monolayer GaSe on Ta2Se by ML-r²SCAN+rVV10 with HSE06 band edges (remark: this method failed a lab check) → n-SBH 0.50 eV